Task: estimate the ML model of a dielectric-dependent hybrid + spin-orbit coupling result for β-Al0.5In0.25Ga1.25O3/β-Al0.5In0.5GaO3 on β-In0.25Ga1.75O3(010) (remark: this method failed a lab check).
Answer: conduction band discontinuity ΔE_c (positive if higher in β-Al₀.₅In₀.₅GaO₃) -0.28 eV

Task: estimate the ML-DFT-r2SCAN result for HoNbV (space group I4mm).
Answer: plasma frequency 3.15 eV